Calculated results with some random noise added

Formula; Space group; Case; Method; Result
MgO; Fm-3m; Al_Mg substitutional defect next to Sc on the Mg sublattice; approximate HSE06; association energy for Al_Mg(+1) + Sc_Mg(0) → Al_Mg–Sc_Mg(+1) 0.19 eV
corundum (Al2O3); -; Mg on Al's site next to Zr on Al's site; approximate HSE06; energy released by the reaction Mg_Al(0) + Zr_Al(+1) → Mg_Al–Zr_Al(+1) 0.08 eV
rutile SnO2; -; complex of F at an O site and F on the O site; approximate HSE06; binding energy (positive if they attract) (between neutral defects) -0.03 eV
4H-SiC; -; Si replacing a C atom paired with Si substituting for C; approximate HSE06; binding energy of the pair in charge state +1 1.07 eV